Learned estimates of DFT results for real and hypothetical materials (not calculations)

crystal; space group; case; theory; remark; result
orthorhombic Y2Mn2Cu; Pmmm; -; ML-DFT-r2SCAN; -; plasma frequency ω_p 2.33 eV
Cu3Au(111)–single-layer InSe interface; -; -; ML-r2SCAN+rVV10 with HSE06 band edges; this method failed a lab check; E_c − E_F at the interface 0.28 eV
tetragonal LaTaO4; I4_1/a; (001) facet; ML-DFT-r2SCAN; -; ionization potential 7.16 eV
InAsP (P fraction 0.75)/GaAsP (P fraction 0.6875) interface, (001) orientation, at the in-plane lattice constant of GaAs; -; -; ML-HSE06 + spin-orbit coupling; this method failed a lab check; conduction band discontinuity ΔE_c (positive if higher in GaAs0.3125P0.6875) 0.44 eV
monoclinic K4HICl2; P2/m; -; ML-r2SCAN+rVV10; -; conduction-band effective mass 0.82 m_e
monoclinic HCo3Mo10S26; Pm; -; ML-DFT-r2SCAN; -; compression modulus 39.3 GPa
monoclinic Ti3O3N2; Cm; substitutional chlorine impurity at the oxygen site; ML-r2SCAN with HSE06 band edges; further charges may be stable; charge-state transition level (0/+1) referenced to the VBM 2.93 eV
orthorhombic ScSbO4; Pnc2; vacancy on the scandium sublattice, in the growth that favours it most; ML-r2SCAN with HSE06 band edges; further charges may be stable; defect formation energy E^f for a mid-gap Fermi level 5.07 eV
triclinic SrCaCoO4; P-1; -; ML-DFT-HSE06; -; estimated bandgap energy 3.10 eV
Al3Ga gate on ZrO2; -; -; ML-DFT-r2SCAN; "a learned potential made the glass; this method failed a lab check"; WF_eff 3.69 eV
β-Al0.5In0.25Ga1.25O3/β-AlIn0.5Ga0.5O3 on β-Al0.75In0.5Ga0.75O3(−201); -; -; an ML model of a dielectric-dependent hybrid + spin-orbit coupling; this method failed a lab check; valence band discontinuity ΔE_v (positive if higher in β-Al0.5In0.25Ga1.25O3) 0.01 eV
monoclinic CaTiSiO5(100)/cubic Cs2SnCl6(111) interface; -; -; ML-r2SCAN+rVV10 with HSE06 band edges; -; valence band discontinuity ΔE_v (positive if higher in CaTiSiO5) 0.27 eV
BaAg2SiSe3S; Cm; -; ML-DFT-HSE06; -; estimated bandgap energy 1.42 eV
cubic NaBa4U3O12; Im-3m; -; ML-r2SCAN+U+rVV10; -; conduction-band effective mass 5.6 m_e
monoclinic BiVO4(010)/orthorhombic Ag2GeO3(011) interface; -; -; ML-r2SCAN+rVV10; this method failed a lab check; work of interfacial separation 1.07 J m⁻²
monoclinic CsRbZnI4; P2_1/m; -; ML-DD-RSH-CAM with spin-orbit coupling; -; estimated bandgap energy 5.33 eV